formula, functional, energy per unit interface area [J/m2]
AuPb2/4H-SiC(0001) Schottky contact, ML-DFT (r2SCAN), 1.78
Co2Si/AlN(0001) Schottky contact, ML-DFT (r2SCAN), 2.56